Machine-learning estimates, not calculations

CaGa₄O₇ (201̄) [C2/c] grown on Li₃As (101̄0) [P6₃/mmc]
functional: ML-r2SCAN+rVV10
work of separation: 2.11 J/m^2

Immm Nb3B4(001) on P-31m Ta2N(10-10)
functional: ML-r2SCAN+rVV10
work of separation: 4.14 J/m^2

P-6m2 MoC(10-10) on P-1 Nb2Se9(001)
functional: ML-r2SCAN+rVV10
remark: this method failed a lab check: work of separation
work of separation: 0.99 J/m^2

Cu₂CdSnTe₄ (101) [I4̄2m] grown on SnO₂ (110) [P4₂/mnm]
functional: ML-r2SCAN+rVV10
work of separation: 1.12 J/m^2

AlP (110) [F4̄3m] grown on Cu₂ZnGeS₄ (110) [I4̄2m]
functional: ML-r2SCAN+rVV10
work of separation: 1.01 J/m^2

ScB₁₂ (111) [Fm3̄m] grown on SrPd₅ (112̄1) [P6/mmm]
functional: ML-r2SCAN+rVV10
work of separation: 3.57 J/m^2

Pb (111) in contact with Mo-terminated Mo₂B (001) (CuAl2 structure)
functional: ML-r2SCAN+rVV10
remark: this method has passed no lab check, and failed one on pairs that react
work of separation: 2.53 J/m^2

Co (0001) [P6₃/mmc] grown on SiO₂ (001) [P4₁2₁2]
functional: ML-r2SCAN+rVV10
remark: this method failed a lab check: work of separation
work of separation: 1.97 J/m^2

Pm-3n Nb3Sn(100) on P4/nmm SrTiN2(001)
functional: ML-r2SCAN+rVV10
remark: this method failed a lab check: work of separation
work of separation: 1.8 J/m^2

Ir (111) [Fm3̄m] grown on Nb₄N₅ (001) [I4/m]
functional: ML-r2SCAN+rVV10
work of separation: 2.97 J/m^2

Cu₃Au (111) in contact with Sc-terminated ScB₂ (112̄1) (aluminium diboride structure)
functional: ML-r2SCAN+rVV10
remark: this method has passed no lab check, and failed one on pairs that react
work of separation: 2.44 J/m^2

Pd (111) in contact with B-terminated ZrB₂ (0001) (aluminium diboride structure)
functional: ML-r2SCAN+rVV10
remark: this method has passed no lab check, and failed one on pairs that react
work of separation: 4.66 J/m^2

LaPd₃ (100) [Pm3̄m] grown on ScF₃ (110) [Pm3̄m]
functional: ML-r2SCAN+rVV10
remark: this method failed a lab check: work of separation
work of separation: 0.81 J/m^2

Ga (100) [Cmce] grown on KF (100) [Fm3̄m]
functional: ML-r2SCAN+rVV10
remark: this method failed a lab check: work of separation
work of separation: 0.35 J/m^2

Al (001) in contact with AlF₃ (011̄2) (rhombohedral trifluoride structure)
functional: ML-r2SCAN+rVV10
remark: this method failed a lab check: a work of adhesion's change between two substrates
work of separation: 0.36 J/m^2

CdS (110) [F4̄3m] grown on GeO₂ (110) [P4₂/mnm]
functional: ML-r2SCAN+rVV10
work of separation: 0.39 J/m^2

RuGa₂ (001) [Fddd] grown on BaMg₂Sb₂ (0001) [P3̄m1]
functional: ML-r2SCAN+rVV10
work of separation: 1.7 J/m^2

BeTe (110) [F4̄3m] grown on BaZnO₂ (101̄0) [P3₁21]
functional: ML-r2SCAN+rVV10
work of separation: 1.52 J/m^2

CoPt (001) [P4/mmm] grown on Nb (100) [Im3̄m]
functional: ML-r2SCAN+rVV10
work of separation: 4.64 J/m^2

NbAs (103) [I4₁md] grown on LaMg₃ (110) [Fm3̄m]
functional: ML-r2SCAN+rVV10
work of separation: 2.26 J/m^2

C2/m Pt3Si(10-1) on P63/mmc Zr(0001)
functional: ML-r2SCAN+rVV10
work of separation: 4.97 J/m^2

Os (0001) in contact with LiYF₄ (112) (scheelite structure)
functional: ML-r2SCAN+rVV10
remark: this method failed a lab check: a work of adhesion's change between two substrates
work of separation: 0.66 J/m^2

TiN (100) [Fm3̄m] grown on Pd₃Sn (100) [Pm3̄m]
functional: ML-r2SCAN+rVV10
work of separation: 2.28 J/m^2

Ni (111) in contact with Ti₅Si₃ (101̄0) (Mn5Si3 structure)
functional: ML-r2SCAN+rVV10
remark: this method has passed no lab check, and failed one on pairs that react
work of separation: 4.64 J/m^2

Fm-3m TbAs(100) on I4/mmm WSi2(110)
functional: ML-r2SCAN+rVV10
work of separation: 1.89 J/m^2

WB (001) [I4₁/amd] grown on Tm₂O₂S (0001) [P3̄m1]
functional: ML-r2SCAN+rVV10
remark: this method failed a lab check: work of separation
work of separation: 1.64 J/m^2

La (0001) [P6₃/mmc] grown on TmIn₃ (110) [Pm3̄m]
functional: ML-r2SCAN+rVV10
work of separation: 2.18 J/m^2

P6/mmm AlB2(0001) on Fm-3m TiN(100)
functional: ML-r2SCAN+rVV10
work of separation: 1.88 J/m^2

RbErS₂ (0001) [R3̄m] grown on PtS (100) [P4₂/mmc]
functional: ML-r2SCAN+rVV10
work of separation: 0.69 J/m^2

CoSi₂ (111) [Fm3̄m] grown on FeNi₃ (111) [Pm3̄m]
functional: ML-r2SCAN+rVV10
work of separation: 3.99 J/m^2

NbP (001) [I4₁md] grown on Y₆WO₁₂ (011̄2) [R3̄]
functional: ML-r2SCAN+rVV10
remark: this method failed a lab check: work of separation
work of separation: 2.05 J/m^2

Im-3m K(100) on P-1 HfZrO4(001) [baddeleyite (001)]
functional: ML-r2SCAN+rVV10
remark: this method failed a lab check: work of separation
work of separation: 0.66 J/m^2